Surrogate-model predictions

{"formula": "Ti3Al(0001)/CuInS2(103)", "xc": "surrogate r2SCAN+rVV10", "remark": "this method failed a lab check: work of separation", "work of separation [J/m²]": 3.06}
{"formula": "Al(001) on a BaO-terminated BaTiO3(001) substrate", "xc": "surrogate r2SCAN+rVV10", "remark": "this method failed a lab check: a work of adhesion's change between two substrates", "work of separation [J/m²]": 0.6}